Machine-learning estimates, not calculations

estimated r2SCAN+rVV10 run on film of Ni3B(010) [Pnma] on MgTiO3(0001) [R-3] (remark: this method failed a lab check: work of separation) finished: work per unit area to separate the interface into two free surfaces = 2.08 J m-2